Q: What does ML-r²SCAN+rVV10 give for non-crystalline Mo$_{20}$C$_{80}$ (at.%, 2.242 g/cm3) (remark: a learned potential made the glass)?
A: The ΔE$_{form}$ is 0.50 eV/atom.